Compound	Space group	Case	Method	Result
cubic CaCoFeO6Sr(1 1 1) surface	Pm-3m, no. 221	-	ML-RPBE	energy of chlorine adsorption with the revised Perdew–Burke–Ernzerhof (RPBE) functional -0.28 eV
orthorhombic Mn2RuZn2(0 1 0) surface	Cmcm, no. 63	-	ML-RPBE	energy of nitrogen adsorption with the revised Perdew–Burke–Ernzerhof (RPBE) functional 0.14 eV
hexagonal manganese diboride(30-31) surface	P6/mmm, no. 191	-	an ML model of the study of adsorption in HSE06 (starting from r2SCAN's structures)	hybrid-DFT (HSE06) adsorption energy for *S -1.52 eV
cubic AlBe2Rh(1 1 0) surface	Fm-3m, no. 225	-	an ML model of the study of adsorption in HSE06+D4 (starting from r2SCAN's structures)	ΔE_ads of H (HSE06-D4) -0.59 eV
cubic CFe8O7(1 0 0) surface	Fm-3m, no. 225	-	ML-r²SCAN	r2SCAN-calculated adsorption energy E_ads for NH3 -0.91 eV
LiSnSe2	R-3m	(10-14) surface	ML-r²SCAN	r2SCAN-calculated adsorption energy E_ads for OOH 3.91 eV
tetragonal GeIn2S(1 1 0) surface	I-42d, no. 122	-	ML-RPBE	energy of hydrogen adsorption with the revised Perdew–Burke–Ernzerhof (RPBE) functional 0.23 eV
tetragonal Ag4MgZn5(1 1 2) surface	P4/mmm, no. 123	-	ML-RPBE	energy of sulfur adsorption with the revised Perdew–Burke–Ernzerhof (RPBE) functional -1.05 eV
orthorhombic Mo3V3W2(0 0 1) surface	Immm, no. 71	-	ML-RPBE	E_ads of CO (RPBE) -1.95 eV
cubic MnNi2Sn(1 1 0) surface	Fm-3m, no. 225	-	ML-RPBE	energy of nitrogen adsorption with the revised Perdew–Burke–Ernzerhof (RPBE) functional -0.09 eV
hexagonal Cu2SbZr(10-12) surface	P6_3/mmc, no. 194	-	ML-RPBE	energy of hydrogen adsorption with the revised Perdew–Burke–Ernzerhof (RPBE) functional -0.50 eV
triclinic C2H7NO3S(-1 1 1) surface	P-1, no. 2	-	ML-RPBE	energy of sulfur adsorption with the revised Perdew–Burke–Ernzerhof (RPBE) functional 0.94 eV
tetragonal Cu4Ru3(1 1 0) surface	I4/mmm, no. 139	-	ML-RPBE	energy of oxygen adsorption with the revised Perdew–Burke–Ernzerhof (RPBE) functional 0.14 eV
orthorhombic La5Pd6Sb(0 1 0) surface	Pmmm, no. 47	-	ML-RPBE	energy of oxygen adsorption with the revised Perdew–Burke–Ernzerhof (RPBE) functional -1.59 eV
orthorhombic LaY(0 1 1) surface	Pnma, no. 62	-	an ML model of the study of adsorption in HSE06 (starting from r2SCAN's structures)	hybrid-DFT (HSE06) adsorption energy for *H -1.03 eV
orthorhombic P4Ru3(2 1 0) surface	Pnma, no. 62	-	ML-RPBE	energy of oxygen adsorption with the revised Perdew–Burke–Ernzerhof (RPBE) functional 0.17 eV